These calculated values have been blurred a little, so none is exact

| formula | space group | case | theory | E_mig for 3D diffusion [eV] |
|---|---|---|---|---|
| zinc blende boron nitride | #216 | interstitial Hf (Hf_i) diffusion, doubly positive | approximate r2SCAN meta-GGA | 3.98 |